# Surrogate-model predictions for materials that may not exist (not simulated directly)

When a PdPtGa$_{2}$(10$\bar{1}$) slab (P2$_{1}$, No. 4) is calculated with ML-r2SCAN meta-GGA, the workfunction is 4.7 eV.
We ran ML-r2SCAN+rVV10 on a neutral Se vacancy ($\mathrm{Vac_{Se}}$) in U$_{2}$VSe$_{6}$ (C2/m, No. 12) (under selenium-rich conditions) and found that its defect formation enthalpy ΔH$_{f}$ is 2.1 eV.
When NiTi3O7 (Cc) is calculated with ML-HSE06 hybrid DFT, the ΔE$_{f}$ is -2.8 eV atom⁻¹.
We ran ML-r2SCAN meta-GGA on CaNi$_{4}$Zn$_{8}$ (I4/mmm, No. 139) and found that its ΔE$_{f}$ is -0.2 eV atom⁻¹.
We ran ML-optB86b-vdW on LaCuAsP (P$\bar{4}$m2, No. 115) and found that its predicted VBM–CBM gap is 0.0 eV.
When the WN/Cd$_{2}$SeTe (110) interface is calculated with ML-r2SCAN meta-GGA, the interface energy per unit area is -0.6 J/m^2.
When barium zinc tantalate (Ba$_{3}$ZnTa$_{2}$O$_{9}$) (P$\bar{3}$m1, No. 164) is calculated with ML-r2SCANh, the static dielectric constant is 36.
When orthorhombic Te$_{2}$SO$_{7}$ (110) with a rhombohedral Ba$_{3}$Nb$_{2}$O$_{8}$ (01$\bar{1}$5) overlayer is calculated with ML-r2SCAN+rVV10 with HSE06 band edges, the barrier height for holes going from the film to the substrate is 0.0 eV.
We ran ML-r2SCAN meta-GGA on 50ZnO-29SiO$_{2}$-13WO$_{3}$-8GeO$_{2}$ glass (mol%) (remark: a learned potential made the glass) and found that its zero-frequency dielectric constant is 9.
When Cl substituting for Se ($\mathrm{Cl_{Se}}$) in BaIn$_{4}$Se$_{7}$ (Pc, No. 7) is calculated with ML-r2SCAN+rVV10 with HSE06 band edges (remark: further charges may be stable), the acceptor ionization energy (0/-1) is 1.8 eV.
We ran ML-r2SCAN meta-GGA on Ba4In2N (I41/amd) and found that its bulk elastic modulus is 28 GPa.
We ran ML-r2SCAN meta-GGA on a neutral S vacancy ($\mathrm{V_{S}}$) in zinc sulphide (ZnS) (P6$_{3}$mc, No. 186) (under sulfur-rich conditions) and found that its defect formation enthalpy ΔH$_{f}$ is 4.0 eV.
We ran ML-r2SCAN with hybrid band edges on a-SmErO$_{3}$/GaN (remark: a learned potential made the glass; this method failed a lab check; 4f levels left out) and found that its barrier height for electrons going from the semiconductor to the insulator is 1.3 eV.
We ran ML-r2SCAN+rVV10 with HSE06 band edges on Pnma SrSnO3(001) on Cm AlGa3N4(010) [wurtzite (11-20)] and found that its barrier height for holes going from the film to the substrate is -1.7 eV.
We ran ML-r2SCAN meta-GGA on SrLaSb2 (R-3m) and found that its ΔE$_{f}$ is -1.2 eV atom⁻¹.
When Ca2MnWO6 (P3, trigonal) is calculated with ML-r2SCAN+U, the shear modulus of elasticity is 57 GPa.